Estimated by a model fitted to DFT

Compound, Functional, Interfacial work of separation [J m⁻²]
P6₃/mmc BN(0001)/P2₁2₁2₁ KAs(010), ML-r²SCAN+rVV10, 0.22